Surrogate-model predictions

{"compound": "Ti₃O(0001)/Cu(100) junction", "method": "ML-r2SCAN+rVV10", "interface separation energy [J/m^2]": 4.3}
{"compound": "Cu(110)/ScGe₂(010) junction", "method": "ML-r2SCAN+rVV10", "interface separation energy [J/m^2]": 2.7}
{"compound": "Nb(100)/Th(111) junction", "method": "ML-r2SCAN+rVV10", "interface separation energy [J/m^2]": 3.2}
{"compound": "AcH₂(111)/TiSe₂(0001) junction", "method": "ML-r2SCAN+rVV10", "interface separation energy [J/m^2]": 1.5}
{"compound": "Fm-3m Al(111) on Fddd RuAl2(111)", "method": "ML-r2SCAN+rVV10", "remark": "this method failed a lab check: work of separation", "interface separation energy [J/m^2]": 2.2}
{"compound": "C2/c Cu6Sn5(110) on I4/mmm WSi2(101)", "method": "ML-r2SCAN+rVV10", "interface separation energy [J/m^2]": 2.3}
{"compound": "P4/mmm TiAlN2(110) [rock salt (100)] on F-43m NbRuSb(110)", "method": "ML-r2SCAN+rVV10", "remark": "this method failed a lab check: work of separation", "interface separation energy [J/m^2]": 1.8}
{"compound": "Cmcm VB(001) on P-3m1 TiTe2(0001)", "method": "ML-r2SCAN+rVV10", "interface separation energy [J/m^2]": 1.3}
{"compound": "Y₂BiO₂(103)/LaCu₂(101̄0) junction", "method": "ML-r2SCAN+rVV10", "interface separation energy [J/m^2]": 1.7}
{"compound": "Pt₂B(101̄0)/BaZnO₂(0001) junction", "method": "ML-r2SCAN+rVV10", "remark": "this method failed a lab check: work of separation", "interface separation energy [J/m^2]": 1.9}
{"compound": "BeAl₂O₄(101)/LuPO₄(110) junction", "method": "ML-r2SCAN+rVV10", "interface separation energy [J/m^2]": 1.5}
{"compound": "Pm-3m ScPt(111) on Cmce KO(111)", "method": "ML-r2SCAN+rVV10", "remark": "this method failed a lab check: work of separation", "interface separation energy [J/m^2]": 1.5}
{"compound": "GaPO₄(011̄2) (berlinite type)–Re(0001) interface", "method": "ML-r2SCAN+rVV10", "remark": "this method failed a lab check: a work of adhesion's change between two substrates", "work of interfacial separation per unit area [J/m^2]": 1.5}
{"compound": "BaSnO₃(100)/Ba₃MgNb₂O₉(011̄1) junction", "method": "ML-r2SCAN+rVV10", "interface separation energy [J/m^2]": 2.9}
{"compound": "ZrRh₃(100)/PrMg(111) junction", "method": "ML-r2SCAN+rVV10", "interface separation energy [J/m^2]": 3.8}
{"compound": "KNdS₂(0001)/Ac₂O₃(0001) junction", "method": "ML-r2SCAN+rVV10", "interface separation energy [J/m^2]": 0.3}
{"compound": "ZrC(110) (rock salt type)–Os(0001) interface", "method": "ML-r2SCAN+rVV10", "remark": "this method has passed no lab check, and failed one on pairs that react", "work of interfacial separation per unit area [J/m^2]": 4.8}
{"compound": "HgIn(101̄4)/Pd(100) junction", "method": "ML-r2SCAN+rVV10", "interface separation energy [J/m^2]": 3.1}
{"compound": "TiAl₃(001)/LuPd(100) junction", "method": "ML-r2SCAN+rVV10", "interface separation energy [J/m^2]": 3.2}
{"compound": "C2/c BiVO4(010) on Cmcm MgTi2O5(110)", "method": "ML-r2SCAN+rVV10", "interface separation energy [J/m^2]": 1}
{"compound": "ThRh₃(111)/fcc Co(111) junction", "method": "ML-r2SCAN+rVV10", "interface separation energy [J/m^2]": 3.7}
{"compound": "Fm-3m Rb2SnCl6(110) on Fd-3m Ge(110)", "method": "ML-r2SCAN+rVV10", "interface separation energy [J/m^2]": 0.8}
{"compound": "SrPd₂(110)/TiW(110) [bcc (110)] junction", "method": "ML-r2SCAN+rVV10", "interface separation energy [J/m^2]": 3.4}
{"compound": "I4/mcm Fe2B(101) on Pmc21 AlGaN2(010) [wurtzite (10-10)]", "method": "ML-r2SCAN+rVV10", "remark": "this method failed a lab check: work of separation", "interface separation energy [J/m^2]": 2.4}